Estimates from a network trained on simulations for materials that may not exist

an ML model of a learned potential run on amorphous Si60Mg40 oxynitride with 21% N finished: ρ_mass = 2.7 g/cc
ML-r²SCAN+rVV10 run on Ta(110) (Im-3m)/PbClF(001) (P4/nmm), coincidence cell 2 (remark: this method failed a lab check) finished: ideal work of separation = 1.0 J/m2
ML-r²SCAN+rVV10 run on Re(0001)/Pd-terminated delafossite-type PdCoO₂(0001) (remark: this method failed a lab check) finished: ideal work of separation = 5.5 J/m2
ML-r²SCAN+rVV10 run on CH₃NH₃TlGe₂Cl₆ (P-1, no. 2) finished: enthalpy of formation = -0.7 eV/atom
an ML model of the study of adsorption in HSE06 (starting from r²SCAN's structures) run on VBO4 (P21), (10-1) surface finished: E_ads of H₂O (HSE06) = -0.8 eV
ML-HSE06 run on NiFe₃O₅F (P2, no. 3), (001) surface, from the bulk band edges finished: ionisation energy = 7.5 eV
ML-HSE06 run on CaPb(BO₃)₂ (R-3, no. 148), Cr dopant on a B site (remark: further charges may be stable) finished: transition level ε(0/1−) measured from the VBM = 3.3 eV
ML-r2SCAN run on Bi₂GeO₅ (P2₁/c, no. 14), 300 K finished: κ_lat without phonon-isotope scattering = 1.2 W m-1 K-1
ML-r²SCANh run on SrZnSnSe₄ (Pnnm, no. 58) (remark: without LO-TO splitting) finished: ω_max(Γ) = 269 1/cm
ML-r²SCAN+rVV10 run on Cs₃Ge₄Te₃S₄ (P-1, no. 2), (001) surface, from the bulk band edges finished: ionisation energy = 4.3 eV
ML-r2SCAN run on crystalline Ta₃ZrN₄/a-ZrO₂ stack, interfacial oxygen 7 nm⁻² (remark: a learned potential made the glass; this method failed a lab check) finished: gate electrode EWF = 4.5 eV
ML-r²SCAN and r²SCAN+rVV10 run on Cs₁₂Hg₄I₅Br₁₅ (R-3, no. 148) finished: static relative permittivity = 6.3
ML-r²SCAN+rVV10 with HSE06 band edges run on monolayer GaSe on TaC(100) (remark: this method failed a lab check) finished: n-type SBH = 0.4 eV
ML-r2SCAN run on amorphous In64Li15Ga11Sn10 oxide (remark: a learned potential made the glass) finished: static dielectric constant = 15
ML-r²SCAN+rVV10 run on C₁₄H₈N₂O₄ (C2/m, no. 12) finished: hole effective mass mp* = 5 m_e
ML-r2SCAN run on Ca3Al2Ge2 (Immm), (105) surface finished: E_vac − EF = 3.2 eV
ML-r²SCAN+rVV10 run on Im-3m Na(110) on Ia-3 Y2O3(110) (remark: this method failed a lab check) finished: ideal work of separation = 0.7 J/m2
an ML model of a dielectric-dependent hybrid with spin–orbit coupling run on K0.5Na0.5TaO3/CaZr0.75Ti0.25O3 on SrZr0.5Ti0.5O3(001) (remark: this method failed a lab check) finished: conduction band offset Ec(CaZr₀.₇₅Ti₀.₂₅O₃) − Ec(K₀.₅Na₀.₅TaO₃) = 0.8 eV
ML-r²SCAN+rVV10 with HSE06 band edges run on KCl(100) (Fm-3m)/InAs(110) (F-43m) junction finished: valence band offset Ev(KCl) − Ev(InAs) = -3.1 eV
an ML model of the study of adsorption in HSE06+D4 (starting from r²SCAN's structures) run on Ir₂CuTe (P2₁, no. 4), (100) surface finished: HSE06+D4 adsorption energy of oxygen = 1.6 eV
ML-r²SCAN+rVV10 run on stack of two GeSe₂ monolayers (remark: this method failed a lab check) finished: W_sep = 0.26 J/m2
ML-r²SCAN+rVV10 run on Fr₂BeSe₂ (P-31m, no. 162), (0001) surface finished: ionisation energy = 3.2 eV
ML-r²SCAN+rVV10 run on Pb₂O(OH)I (C2/m, no. 12) finished: enthalpy of formation = -1.1 eV/atom
ML-PBEsol run on SmCuBi₂ (P4/nmm, no. 129), (112) surface finished: E_vac − EF = 4.1 eV